Machine-learning estimates, not calculations

At the ML-estimated HSE06 level, one Fe atom in place of a host Hf atom adjacent to the F-on-O substitution in monoclinic HfO2 shows a binding energy (positive if they attract) (between neutral defects) of 4.89 eV.

According to ML-predicted HSE06, one Re atom in place of a host Zr atom directly beside the Na_i defect in monoclinic ZrO2 (remark: shallow levels aren't counted) has a +2/+1 level relative to the VBM of 3.5 eV.

According to surrogate HSE06, a complex of substitutional Be on the Al sublattice and a V_Al vacancy in α-Al2O3 (R-3c) (remark: shallow levels aren't counted) has a transition level above valence band (0/-1) of 1.48 eV.

According to surrogate HSE06, a nearest-neighbor pair of a Li interstitial and O substituting for Si in 3C-SiC (F-43m) (remark: shallow levels aren't counted) has a thermodynamic charge transition level (+2/+1) from the valence band of 0.45 eV.

At the estimated HSE06 level, the Ag_Ga substitutional defect with As substituting for N as its nearest neighbour in wurtzite GaN (P63mc) (remark: shallow levels aren't counted) shows a position of the +2/+1 level above the VBM of 0.41 eV.

At the ML-HSE06 level, a complex of a B_Ga substitution and an yttrium atom occupying a gallium site in β-Ga2O3 shows a complex binding energy with E_F at the conduction band's bottom of 0.37 eV.

At the estimated HSE06 level, the nearest-neighbour configuration of H at an interstitial site and substitutional Ga on the Si site in α-quartz SiO2 shows a E_B (neutral) of 6 eV.